# A fitted model's guesses for real and hypothetical materials

We ran ML-DFT-HSE06 on Na$_{15}$Ta$_{16}$O$_{48}$ in R3, No. 146 and found that its predicted band-gap energy is 0.00 eV.